Estimates, from a fitted model

For each compound: ML-estimated longitudinal wave velocity [m/s]; ML-estimated mean atomic volume [Å³/atom]; ML-estimated bulk modulus [gigapascals]; ML-estimated Young's modulus [GPa]
ZnAgSb | 3523, 21, 64, 53
Fe2.682Ru0.298O4 | 6988, 10.2, 192, 170
CF0.15I0.85 | 2406, 24, 12.5, 15
Cs2SmTiCl9 | 2845, 31, 14.5, 20
TaV0.07Se0.08S1.92 | 4024, 19.3, 67, 100
La2Ge2Se2O5 | 4664, 18.1, 78, 90
ZnBeGe2As4 | 5144, 21, 73, 120
Ca8Mg11Cu7Sb28 | 3892, 25, 47.5, 62